Machine-learning estimates, not calculations

We ran ML-predicted r2SCAN+rVV10 on I-4 ZnGa2S4(100) on P4/nmm SnO(001) and found that its ideal work of separation is 0.29 J m⁻².
We ran ML-predicted r2SCAN+rVV10 on P-3m1 Li2CeN2(0001) on I4/mmm OsAl2(101) and found that its ideal work of separation is 1.79 J m⁻².
When NiAl(110) with a Zr2Ni(211) overlayer is calculated with ML-predicted r2SCAN+rVV10, the ideal work of separation is 3.41 J m⁻².
We ran ML-predicted r2SCAN+rVV10 on FeS2(100) with an AuI(001) overlayer and found that its ideal work of separation is 0.3 J m⁻².
When CaSc2O4(100) with a Pr(0001) overlayer is calculated with ML-predicted r2SCAN+rVV10 (remark: this method failed a lab check: work of separation), the ideal work of separation is 1.32 J m⁻².
When Y2C(0001) with an YB12(111) overlayer is calculated with ML-predicted r2SCAN+rVV10, the ideal work of separation is 4.3 J m⁻².
When InGaP2(100) [zincblende (110)] with a NbAs2(20-1) overlayer is calculated with ML-predicted r2SCAN+rVV10 (remark: this method failed a lab check: work of separation), the ideal work of separation is 1.08 J m⁻².
When GaP(110) with a Nb2AlC(0001) overlayer is calculated with ML-predicted r2SCAN+rVV10 (remark: this method failed a lab check: work of separation), the ideal work of separation is 3.38 J m⁻².
When InVO4(010) with a CuAlS2(101) overlayer is calculated with ML-predicted r2SCAN+rVV10, the ideal work of separation is 1.43 J m⁻².
We ran ML-predicted r2SCAN+rVV10 on Fddd TiSi2(010) on P4/nmm LaCuOSe(101) (remark: this method failed a lab check: work of separation) and found that its ideal work of separation is 1.49 J m⁻².
When I41/amd TiO2(101) on Ama2 Sr2GeSe4(010) is calculated with ML-predicted r2SCAN+rVV10, the ideal work of separation is 0.72 J m⁻².
When Pd(001) deposited on TaN-terminated Ta2N(10−11) is calculated with ML-predicted r2SCAN+rVV10 (remark: this method has passed no lab check, and failed one on pairs that react), the ideal work of separation is 3.76 J m⁻².